Estimates, from a fitted model

Among its properties, Ta₀.₀₉Ti₀.₉₁ (#191) has an ML-estimated C12 of 107 GPa.